Machine-learning estimates, not calculations

[ML-r2SCAN+rVV10] Pm-3m HoRh(111) on P63mc CdS(0001)B (remark: this method failed a lab check: work of separation): work of separation = 2.38 J/m2
[ML-r2SCAN+rVV10] CdS(110) (F-43m)/BaNiF6(11-20) (R-3m) interface: work of separation = 0.42 J/m2
[ML-r2SCAN+rVV10] Al(100) (Fm-3m)/Rb3AuO(100) (Pm-3m) interface (remark: this method failed a lab check: work of separation): work of separation = 0.94 J/m2
[ML-r2SCAN+rVV10] P63/mmc Sr(0001) on Pm-3m TaIr3(111): work of separation = 2.63 J/m2
[ML-r2SCAN+rVV10] CuInO2(11-20) (R-3m)/CuBS2(101) (I-42d) interface: work of separation = 0.97 J/m2
[ML-r2SCAN+rVV10] NbTe4(100) (P4/mcc)/Mo3Ga(110) (Pm-3n) interface: work of separation = 2.63 J/m2
[ML-r2SCAN+rVV10] TaRu(110) (P4/mmm)/Na(110) (Im-3m) interface: work of separation = 1.53 J/m2
[ML-r2SCAN+rVV10] Pd3Sn(110) (Pm-3m)/Nb5Se4(100) (I4/m) interface: work of separation = 1.44 J/m2
[ML-r2SCAN+rVV10] AuBr(001) (P42/ncm)/NiF2(100) (P42/mnm) interface: work of separation = 0.18 J/m2
[ML-r2SCAN+rVV10] Pr(0001) (P63/mmc)/CaMg2As2(10-11) (P-3m1) interface (remark: this method failed a lab check: work of separation): work of separation = 1.26 J/m2
[ML-r2SCAN+rVV10] Ag(100) (Fm-3m)/BaNbO3(110) (Pm-3m) interface: work of separation = 1.03 J/m2
[ML-r2SCAN+rVV10] RbLuSe2(10-14) (R-3m)/K3OI(110) (Pm-3m) interface: work of separation = 0.25 J/m2